Neural-network predictions for possibly hypothetical materials (not calculations)

formula  symmetry  case  theory  remark  result
I solute in hcp Co at 750 K  -  -  ML-r²SCAN  -  ΔG_seg at grain boundaries -1.14 eV
Fm-3m Rb2TeCl6(110) on P63/m Ca5P3O12F(0001)  -  -  ML-r2SCAN+rVV10  this method failed a lab check  work of separation 0.37 J/m^2
EuAuIn2  Cmcm  (001) surface  ML-r²SCAN  -  workfunction 3.92 eV
Y₆AlIn₂H₆  C2  -  ML-r²SCAN  -  formation energy -0.63 eV per atom